Estimates, from a fitted model

# ML-estimated shear modulus μ [gigapascals]; ML-estimated volume per atom V₀ [Å³ per atom]; ML-estimated Debye temperature [kelvin]; ML-estimated bulk modulus [GPa]
Ba2GeSiS6 (Fm-3m) = 17 26 240 32.2
Ba0.42Ni4Sn3.11Sb8.89 = 43 23 260 78
SmAlS3 = 40 20 350 84
BAsN2 = 62 11.6 520 86
LuW2 = 75 19.2 270 183
Cd3Sb1.99Te0.01 = 13 28 150 44.9
SrNd2Al2S7 = 32 22 320 62
Cs0.99Rb0.01Cl = 9 36 170 18.1
MnCl4 = 7.7 25 190 12.5
Cu2Ga0.02Ge0.98Se3 = 23 22 250 51
Mo2Zr3 = 38 19.9 260 137
Be2SiTe4 = 24 26 240 41.8
Si0.8Co6.32W0.8712Mo0.0088 = 100 11.4 440 224
LaAl5CuO10 = 77 10.6 620 163
TaC0.241B0.723 = 220 11.2 550 312
LuCu4 = 43 14.5 280 116